Surrogate-model predictions

* β-Ga2O3, single Ni interstitial next to substitutional F on the O site: estimated HSE06 reaction energy gain for F_O(+1) + Ni_i(+1) → F_O–Ni_i(+2) -0.44 eV